Task: estimate the ML-r²SCAN result for Sr3Ca3GaO8 in Fm-3m, No. 225.
Answer: vibrational free energy (298 K) 15 meV/atom

Q: What does ML-r2SCAN+rVV10 give for AsP in Cmmm?
A: The vibrational free energy (298 K) is -5 meV/atom.

Q: What does ML-r²SCAN give for Pb2Cu2CoO2S2 in I4/mmm, No. 139?
A: The vibrational free energy (298 K) is -26 meV/atom.

Task: estimate the ML-r²SCAN result for NiMnF8 in P-421m, No. 113.
Answer: vibrational free energy (298 K) 32 meV/atom

Task: estimate the ML-r2SCAN+rVV10 result for (H3O)MnCl3 in Pnma.
Answer: vibrational free energy (298 K) 98 meV/atom

Q: What does ML-r²SCAN give for SnRuO2F4 in Cm?
A: The vibrational free energy (298 K) is 32 meV/atom.

Task: estimate the ML-r²SCAN result for Nd3ScO7 in Amm2, No. 38.
Answer: vibrational free energy (298 K) 26 meV/atom

Task: estimate the ML-r²SCAN result for Ba3MoO6 in P21/c, No. 14.
Answer: vibrational free energy (298 K) 5 meV/atom

Task: estimate the ML-r²SCAN result for ZnScCrS4 in Imma, No. 74.
Answer: vibrational free energy (298 K) 6 meV/atom

Q: What does ML-r²SCAN give for AgB3O5 in Pna21, No. 33?
A: The vibrational free energy (298 K) is 98 meV/atom.

Q: What does ML-r2SCAN+U give for LuAlTeO6 in P-31c, No. 163?
A: The vibrational free energy (298 K) is 56 meV/atom.

Task: estimate the ML-r2SCAN+U result for TeMoO5 in Pcca.
Answer: vibrational free energy (298 K) 39 meV/atom

Task: estimate the ML-r2SCAN+rVV10 result for YbZr6Ag3Se13 in Fd-3m, No. 227.
Answer: vibrational free energy (298 K) -42 meV/atom

Task: estimate the ML-r²SCAN result for silver zirconium phosphate in R-3c, No. 167.
Answer: vibrational free energy (298 K) 57 meV/atom

Q: What does ML-r2SCAN+rVV10 give for rubidium tetrachloroaurate in C2/c, No. 15?
A: The vibrational free energy (298 K) is -45 meV/atom.

Q: What does ML-r²SCAN give for Na3LiTe8Au4O32 in P1?
A: The vibrational free energy (298 K) is 42 meV/atom.

Task: estimate the ML-r²SCAN result for CaZn2As2 in P-3m1, No. 164.
Answer: vibrational free energy (298 K) -29 meV/atom

Task: estimate the ML-r2SCAN+rVV10 result for PdB2O3Br2 in P31m, No. 157.
Answer: vibrational free energy (298 K) 59 meV/atom

Q: What does ML-r2SCAN+rVV10 give for AuP in P-62m, No. 189?
A: The vibrational free energy (298 K) is -23 meV/atom.

Q: What does ML-r²SCAN give for Ra7Nb(BO3)6 in R-3?
A: The vibrational free energy (298 K) is 42 meV/atom.

Q: What does ML-r2SCAN+rVV10 give for ZnGa7Se9 in P1, No. 1?
A: The vibrational free energy (298 K) is -32 meV/atom.

Task: estimate the ML-r2SCAN+U result for LaTi3Zn4O12 in Im-3, No. 204.
Answer: vibrational free energy (298 K) 31 meV/atom

Q: What does ML-r²SCAN give for Na2LiGa3Si3 in Cm, No. 8?
A: The vibrational free energy (298 K) is -8 meV/atom.

Task: estimate the ML-r2SCAN+rVV10 result for SrNi in P63/mmc.
Answer: vibrational free energy (298 K) -44 meV/atom